formula; space group; method; onset of direct absorption at 10 per μm [eV]
AlCsCl4; Pnma; ML-r2SCAN+rVV10 shifted to the HSE06 gap; 7.9
AgRb2Mg2Cl7; I4/mmm; ML-r2SCAN+rVV10 shifted to the HSE06 gap; 6.6